LuPd(110) grown on KO(110) | ML-r2SCAN+rVV10 (remark: this method failed a lab check) | separation work: 2.07 J/m^2
K<sub>2</sub>LiCu<sub>3</sub>S<sub>3</sub>O<sub>12</sub>F<sub>3</sub> (C2/c, #15) | ML-r2SCAN and HSE06 | electronic dielectric constant: 2.51
GaAs<sub>1−x</sub>P<sub>x</sub> (x = 0.8125)/AlAs<sub>1−x</sub>P<sub>x</sub> (x = 0.5) heterostructure, pseudomorphic on Hg<sub>0.5</sub>Zn<sub>0.5</sub>S(001) | ML-HSE06+SOC (remark: this method failed a lab check) | conduction band offset of the second layer with respect to the first layer: -0.27 eV
ordered Zn<sub>3</sub>Sn<sub>0.75</sub>Ge<sub>0.25</sub> (C222, #21) | ML-r2SCAN meta-GGA | electrical resistivity at 300 K: 17.0 μΩ cm
Mg2InSbAs (P21/m) | ML-r2SCAN+rVV10 | unscreened plasma frequency: 3.15 eV
Ba<sub>9</sub>Sc<sub>6</sub>Si<sub>9</sub>Au<sub>4</sub> (Cm, #8) | ML-r2SCAN meta-GGA | bulk modulus B: 42.5 GPa
Y<sub>2</sub>Ta<sub>2</sub>SiMo<sub>2</sub>Se<sub>13</sub> (C2/m, #12), neutral Si vacancy (V<sub>Si</sub>), Si-rich limit | ML-r2SCAN+rVV10 | formation energy E<sub>f</sub>: 2.88 eV
amorphous Si41Ga28Co23Bi8 oxide | ML-r2SCAN with HSE06's shift (remark: a learned potential made the glass; this method failed a lab check) | estimated Tauc gap: 4.43 eV
(201) BGSe surface (C2/m, #12) | ML-r2SCAN meta-GGA | surface energy γ: 0.33 J/m^2
(3-2-11) Ba<sub>3</sub>LaTa<sub>3</sub>Si<sub>6</sub>O<sub>24</sub> surface (P-3, #147), from the bulk band edges | ML-HSE06 hybrid DFT | ionisation energy: 8.49 eV
InP<sub>1−x</sub>Sb<sub>x</sub> (x = 0.375)/Al<sub>0.75</sub>Ga<sub>0.25</sub>As<sub>0.0625</sub>Sb<sub>0.9375</sub> heterostructure, pseudomorphic on InP<sub>0.25</sub>Sb<sub>0.75</sub>(001) | ML-HSE06+SOC (remark: this method failed a lab check) | valence band offset of the first layer with respect to the second layer: -0.03 eV
Ge(111)/WSe<sub>2</sub>(0001) heterostructure | ML-r2SCAN+rVV10 with HSE06 band edges | valence band offset of the film with respect to the substrate: 0.55 eV
Sc<sub>3</sub>Pt<sub>2</sub>In<sub>3</sub> (P-62m, #189) | ML-r2SCAN meta-GGA | average linear thermal expansivity at T = 300 K: 12.5 10⁻⁶/K
Sr3TiN3H (Cmcm) | ML-r2SCAN+rVV10 | estimated electronic band gap: 1.94 eV
Hf2Pd on InAlAs2(110) | ML-r2SCAN with HSE06 band edges (remark: this method failed a lab check) | electron barrier height: 0.37 eV
Ge(110) covered by W<sub>5</sub>Si<sub>3</sub> | ML-r2SCAN meta-GGA | γ<sub>int</sub>: 1.44 J/m^2
SrLaSbTe (R3m, #160), Zr on the La site (Zr<sub>La</sub>) | ML-HSE06 hybrid DFT (remark: further charges may be stable) | (0/+) thermodynamic transition level above the valence band edge: 0.90 eV
LaMnAl11 (R-3) | ML-r2SCAN meta-GGA | estimated electronic band gap: 0.00 eV
AlN(10-10) covered by NiGe | ML-r2SCAN meta-GGA | γ<sub>int</sub>: 2.28 J/m^2
(210) Ti<sub>2</sub>ReBe surface (Pmma, #51) | ML-r2SCAN meta-GGA | surface energy γ: 2.63 J/m^2
CuPd(110)/Sr<sub>2</sub>TiO<sub>4</sub>(001) (K2NiF4 structure) interface | ML-r2SCAN+rVV10 with HSE06 band edges | electron barrier height: 1.26 eV
ordered AlSb<sub>0.125</sub>As<sub>0.875</sub> (F-43m, #216), Te on the Sb site (Te<sub>Sb</sub>) | ML-DD-RSH-CAM (remark: further charges may be stable) | (0/+) thermodynamic transition level above the valence band edge: 1.75 eV
Sc<sub>2</sub>Ti<sub>2</sub>O<sub>7</sub> (C2/m, #12), Al on the Ti site (Al<sub>Ti</sub>) | an ML model of the study of a defect (r2SCAN, against HSE06's band edges) (remark: further charges may be stable) | defect formation energy E<sub>f</sub> (E<sub>F</sub> at midgap, most favorable chemical potentials): 0.29 eV
ordered BiSeI<sub>0.375</sub>Br<sub>0.125</sub>Cl<sub>0.5</sub> (P4mm, #99) | ML-r2SCAN+rVV10 | hole eff. mass: 0.85 m_0
O-terminated diamond(001) covered by TiC | ML-r2SCAN with HSE06 band edges (remark: this method failed a lab check) | electron barrier height: 3.50 eV
rhombohedral Al<sub>2</sub>O<sub>3</sub>(11-23)/MgO(100) heterostructure | ML-r2SCAN+rVV10 with HSE06 band edges | valence band offset of the film with respect to the substrate: -0.67 eV
Ca<sub>3</sub>GeO(100) covered by Hf(0001), lattice match 2 | ML-r2SCAN+rVV10 with HSE06 band edges (remark: this method failed a lab check) | electron barrier height: 0.75 eV
Li<sub>4</sub>HgN<sub>2</sub> (I2<sub>1</sub>2<sub>1</sub>2<sub>1</sub>, #24) | ML-G0W0 with spin-orbit coupling | estimated electronic band gap: 2.05 eV
Sr<sub>4</sub>CdS<sub>5</sub> (C2/m, #12) | ML-r2SCAN meta-GGA | hole eff. mass: 1.32 m_0
CaCuSe (P6<sub>3</sub>/mmc, #194) | ML-r2SCAN meta-GGA | r2SCAN high-frequency relative permittivity: 9.0
a-GaS (atomic ratio Ga:S = 26:74) | ML-HSE06 hybrid DFT (remark: a learned potential made the glass) | estimated bandgap energy with band tails omitted: 2.42 eV
In0.8125Al0.1875As0.625P0.375/In0.6875Al0.3125As on InP(001) | ML-HSE06+SOC (remark: this method failed a lab check) | conduction band offset of the second layer with respect to the first layer: 0.00 eV